These calculated values have been blurred a little, so none is exact.

Q: What is the approximate HSE06 hybrid DFT maximum saddle-point energy of jumps in which the solute moves for vacancy-assisted diffusion of substitutional bismuth on silicon sites in SiC (F-43m, 3C, charge state 0, unpaired electrons: 1) (remark: The lowest form's or the saddle's largest moves, in the smaller cell and then in HSE06, add up to over 0.8 Å, so HSE06's value is less sure)? A: 4.62 eV.
With approximate r2SCAN meta-GGA, the barrier to migration along the (0 0 1) plane for Co migration by the interstitial mechanism in GaN (P63mc, wurtzite, charge +1, unpaired electrons: 2) is 1.0 eV.
What does approximate HSE06 hybrid DFT give for the energy on the Ge site in the first atomic layer of Si0.75Ge0.25 relative to the main interface site of Sb in place of Ge or Si at the interface of Si0.75Ge0.25 on Si(110) (1.19×10¹⁴ per cm²) (remark: the alloy is an ordered stand-in)? -0.1 eV.
Entry for the Sb-on-Si substitution with 3 Ti and 2 Si neighbours in the film of the a-Ti0.33Si0.67-on-Si contact (site 2, sample 3): approximate r²SCAN (VASP, relaxed, spin orbit: False) energy change on segregation from the bulk = -1.42 eV.
The approximate HSE06 hybrid DFT result for the ΔE_seg (In0.5Ga0.5As bulk → interface) of the Al-on-Ga or Al-on-In substitutional defect at the interface of In0.5Ga0.5As on (001) InP (1.43 x 10^14 cm^-2) is about -0.14 eV.
According to approximate r²SCAN+rVV10 with HSE06 band edges, the n-type Schottky barrier height for monolayer WSSe (Se side down) on a Bi (01-12) electrode (remark: this method failed a lab check: a barrier's change between two contacts, against spectra) equals 1.2 eV.
Checked the approximate r²SCAN+rVV10 with HSE06 band edges p-type Schottky barrier height for HfSi (001) (Pnma) on TeO2 (110) (P4_12_12) (remark: this method failed a lab check: a barrier's change between two metals on one substrate) and got about 1.7 eV.
In this work, the conduction band offset (Bi12GeO20 relative to AlInAs2) for Bi12GeO20 (110) (I23)/AlInAs2 (112) (P-4m2) [zincblende (110)] at the approximate r²SCAN+rVV10 with HSE06 band edges level is 0.2 eV.
Going by approximate r2SCAN meta-GGA, the unrelaxed work of separation for Zr3Ti on amorphous SiO2 (remark: a learned potential made the glass) should be 3.33 J m⁻².
For a system consisting of a complex of a magnesium-for-indium substitution and a sulfur-for-phosphorus substitution in zinc blende InP, the approximate r2SCAN meta-GGA ΔE relative to the closest pair (lowest found, q = 0, d = 4.9 Å) is 0.47 eV.
We consider a complex of a magnesium-for-gallium substitution and an interstitial hydrogen atom in cubic GaAs, for which the approximate HSE06 hybrid DFT pairing energy (positive if bound) for neutral defects is 1.9 eV.
The entry for the In0.25Ga0.75N/GaN(0001) heterojunction with an interfacial Cl interstitial (2.85 x 10^14 cm^-2) records the approximate HSE06 hybrid DFT change in the band discontinuities ΔE_v and ΔE_c (In0.25Ga0.75N minus GaN) as 1.00 eV.
As for a complex of a silicon-for-aluminum substitution and a silicon-for-aluminum substitution in wurtzite AlN (P6_3mc), the pairing energy (positive if bound) for neutral defects with approximate HSE06 hybrid DFT comes out at 0.92 eV.
We report the approximate r²SCAN+rVV10 with HSE06 band edges valence band offset (SrMoO4 relative to YF3) for SrMoO4 (112) (I4_1/a)/YF3 (101) (Pnma) as about 1.61 eV.
